{"compound": "PbTiO3", "space_group": "P4mm", "system": "interstitial Pb, in the growth that favours it most", "method": "ML-r2SCAN with HSE06 band edges", "remark": "further charges may be stable", "formation energy with Fermi level in mid gap [eV]": 4.81}
{"compound": "DyNaSe2", "space_group": "No. 166", "system": "N replacing Se", "method": "ML-r2SCAN+rVV10 with HSE06 band edges", "remark": "further charges may be stable; 4f levels left out", "transition level above valence band (0/-1) [eV]": 0.33}